Estimates, from a fitted model

For each compound: ML-estimated band gap [electron-volts]; ML-estimated incompressibility [GPa]; ML-estimated maximum zone-centre phonon frequency [cm⁻¹]
P10Ag7I is 1.35 62 460
Cs0.9Li0.1K2I3O9 is 4.03 24.1 800
Zn0.85S0.55Ga0.15P0.45 is 2.23 77 400
erbium tungsten sulfide (Er2W3S12) is 1.85 27.3 500
HgI0.94F0.06Br is 2.71 14.0 260
potassium magnesium selenide (K2Mg3Se4) (C2/c) is 3.57 28.7 320
Fm-3m Tl1.55Cs0.45TeBr6 is 2.11 15.2 200
GaSiAgS4 is 3.44 45.2 520
NaGaS2 is 3.55 36.0 390
Pnma Bi0.35Sb0.65SeF is 1.61 32.5 330
Mg3Zr2Mn6Se9S4 is 1.51 57 330
Cs2CdGeS4 is 3.29 20.7 420
NaSrYbTe3 is 1.76 32.0 160
I-4 Na2PbV4O12 is 2.42 44.9 970
strontium selenide (SrSe6) is 1.60 21.6 250
sodium bismuth oxide (Na5BiO5) is 2.38 50.0 590